# Neural-network predictions (not calculations)

With ML-r²SCAN, we obtain for TmRhO3(20-1) surface (space group C2/m) (from the bulk band edges) (remark: 4f levels left out) an E_vac − E_VBM of 5.16 eV.
With ML-r²SCAN+rVV10, we obtain for ordered Mg0.4Hg0.2Zn0.4S(100) surface (space group Pn-3m) (from the bulk band edges) an E_vac − E_VBM of 6.00 eV.
Calculations on NiTiMoO6(0001) surface (space group P-31c) (from the bulk band edges) with ML-r²SCAN+U yield an E_vac − E_VBM of 7.45 eV.
Calculations on the (331) surface of Ca2NiWO6 (space group Fm-3m) (from the bulk band edges) with ML-r²SCAN+U yield an E_vac − E_VBM of 5.92 eV.
Calculations on C12H12N2S2(010) surface (space group P2_1/c) (from the bulk band edges) with ML-r²SCAN+rVV10 yield an E_vac − E_VBM of 5.35 eV.
With ML-r²SCAN+rVV10, we obtain for ZrP2Se7(100) surface (space group Fddd) (from the bulk band edges) an E_vac − E_VBM of 5.86 eV.
Calculations on SrCaP3O2N5(010) surface (space group P2_1/c) (from the bulk band edges) with ML-HSE06 yield an E_vac − E_VBM of 5.93 eV.
Calculations on AgPSe(010) surface (space group Pnma) (from the bulk band edges) with ML-HSE06 yield an E_vac − E_VBM of 5.30 eV.
With ML-HSE06, we obtain for the (010) facet of meyerhofferite (CaB3O3(OH)5·H2O) (from the bulk band edges) an E_vac − E_VBM of 7.81 eV.
Calculations on copper(I) orthovanadate(100) surface (space group P-43m) (from the bulk band edges) with ML-r²SCAN yield an E_vac − E_VBM of 4.57 eV.
With ML-HSE06, we obtain for Cu5MgGe2O8(11-1) surface (space group C2/m) (from the bulk band edges) an E_vac − E_VBM of 5.72 eV.
Calculations on calcium metastannate(11-20) surface (space group R-3) (from the bulk band edges) with ML-r²SCAN yield an E_vac − E_VBM of 7.32 eV.
Calculations on RaMnSbF(100) surface (space group P4/nmm) (from the bulk band edges) with ML-HSE06 yield an E_vac − E_VBM of 3.66 eV.
Calculations on the (001) surface of K2CuF4 (space group Cmce) (from the bulk band edges) with ML-HSE06 yield an E_vac − E_VBM of 7.38 eV.
With ML-HSE06, we obtain for Fe2(TeO4)3(001) surface (space group P2_1/c) (from the bulk band edges) an E_vac − E_VBM of 9.05 eV.
Calculations on Sm2PtO4(001) surface (space group Cmce) (from the bulk band edges) with ML-r²SCAN (remark: 4f levels left out) yield an E_vac − E_VBM of 5.28 eV.
Calculations on silver indium disulfide(11-20) surface (space group R3c) (from the bulk band edges) with ML-HSE06 yield an E_vac − E_VBM of 6.17 eV.
Calculations on the (001) surface of BaCu2Ge2O7 (space group Pnma) (from the bulk band edges) with ML-HSE06 yield an E_vac − E_VBM of 7.22 eV.
With ML-r²SCAN, we obtain for Sr4Ca9Cd4O17(101) surface (space group P4/mmm) (from the bulk band edges) an E_vac − E_VBM of 3.78 eV.
With ML-r²SCAN, we obtain for the (001) surface of BeHf(AsO4)2 (space group C2/m) (from the bulk band edges) an E_vac − E_VBM of 7.38 eV.
Calculations on the (103) surface of Rb4Ru2OCl10 (space group I4/mmm) (from the bulk band edges) with ML-r²SCAN+rVV10 yield an E_vac − E_VBM of 5.74 eV.
Calculations on YScS3(010) surface (space group Fddd) (from the bulk band edges) with ML-r²SCAN yield an E_vac − E_VBM of 5.73 eV.
Calculations on BaGeN2(110) surface (space group I-42d) (from the bulk band edges) with ML-r²SCAN yield an E_vac − E_VBM of 3.58 eV.
With ML-HSE06, we obtain for BaTiSiO5(110) surface (space group C2/c) (from the bulk band edges) an E_vac − E_VBM of 7.58 eV.